Learned estimates of DFT results (not simulated directly).

the LiF(001) (rock salt type)–Ta(110) interface was studied in ML-r2SCAN+rVV10 with HSE06 band edges, where its Ec − EF at the interface equals 5.02 eV.
Within ML-r2SCAN+rVV10 with HSE06 band edges, the BaO(110) (rock salt type)–Fe(110) interface is found to have an Ec − EF at the interface of 0.14 eV.
the Sn-terminated SrSnO3(010) (orthorhombic perovskite type)–V(110) interface was studied in ML-r2SCAN+rVV10 with HSE06 band edges, where its Ec − EF at the interface equals 0.07 eV.
Within ML-r2SCAN+rVV10 with HSE06 band edges, the SrF2(110) (fluorite type)–Pb(111) interface is found to have an Ec − EF at the interface of 3.95 eV.
the MgWO4(010) (wolframite type)–Zr(0001) interface was studied in ML-r2SCAN+rVV10 with HSE06 band edges, where its Ec − EF at the interface equals 0.55 eV.
Within ML-r2SCAN+rVV10 with HSE06 band edges, the HfO2(001) (baddeleyite structure)–Tl(0001) interface is found to have an Ec − EF at the interface of 1.36 eV.
Ta(110) on La-ended La2SiO5(010) (X1 oxyorthosilicate structure) was studied in ML-r2SCAN+rVV10 with HSE06 band edges, where its Ec − EF at the interface equals 1.79 eV.
the CaMoO4(112) (scheelite type)–Zr(0001) interface was studied in ML-r2SCAN+rVV10 with HSE06 band edges, where its Ec − EF at the interface equals 0.57 eV.
Within ML-r2SCAN+rVV10 with HSE06 band edges, the BN(110) (zinc blende structure)–Ti(0001) interface is found to have an Ec − EF at the interface of 3.26 eV.
the BeO(11−20) (wurtzite type)–Ca(111) interface was studied in ML-r2SCAN+rVV10 with HSE06 band edges, where its Ec − EF at the interface equals 3.75 eV.
Within ML-r2SCAN+rVV10 with HSE06 band edges, the AlN(11−20) (wurtzite type)–Cu3Au(111) interface is found to have an Ec − EF at the interface of 3.10 eV.
Within ML-r2SCAN+rVV10 with HSE06 band edges, Sb(0001) on Zr-ended CaZrO3(010) (orthorhombic perovskite structure) is found to have an Ec − EF at the interface of 3.02 eV.
Cu(111) on ZrO2(101) (tetragonal zirconia structure) was studied in ML-r2SCAN+rVV10 with HSE06 band edges, where its Ec − EF at the interface equals 1.67 eV.
Within ML-r2SCAN+rVV10 with HSE06 band edges, the LiYF4(112) (scheelite type)–Cd(0001) interface is found to have an Ec − EF at the interface of 3.64 eV.
the LaInO3(100) (orthorhombic perovskite type)–In(101) interface was studied in ML-r2SCAN+rVV10 with HSE06 band edges, where its Ec − EF at the interface equals 1.23 eV.
Within ML-r2SCAN+rVV10 with HSE06 band edges, the TiO2(100) (rutile structure)–Pb(111) interface is found to have an Ec − EF at the interface of 0.31 eV.
the AlF3(10−10) (rhombohedral trifluoride type)–CoAl(110) interface was studied in ML-r2SCAN+rVV10 with HSE06 band edges, where its Ec − EF at the interface equals 2.80 eV.
Within ML-r2SCAN+rVV10 with HSE06 band edges, the AlPO4(10−12) (berlinite type)–Ga(010) interface is found to have an Ec − EF at the interface of 2.91 eV.
Within ML-r2SCAN+rVV10 with HSE06 band edges, the SrMoO4(112) (scheelite type)–TiN(001) interface is found to have an Ec − EF at the interface of 0.49 eV.
the SrO(110) (rock salt type)–Bi(0001) interface was studied in ML-r2SCAN+rVV10 with HSE06 band edges, where its Ec − EF at the interface equals 1.74 eV.
Nb(110) on BaF2(110) (fluorite structure) was studied in ML-r2SCAN+rVV10 with HSE06 band edges, where its Ec − EF at the interface equals 2.33 eV.
the Li2CO3(001) (zabuyelite type)–NiAl(110) interface was studied in ML-r2SCAN+rVV10 with HSE06 band edges, where its Ec − EF at the interface equals 3.92 eV.
the Si2N2O(110) (sinoite type)–Os(0001) interface was studied in ML-r2SCAN+rVV10 with HSE06 band edges, where its Ec − EF at the interface equals 4.31 eV.
the LaOBr(001) (matlockite type)–Hf(0001) interface was studied in ML-r2SCAN+rVV10 with HSE06 band edges, where its Ec − EF at the interface equals 1.06 eV.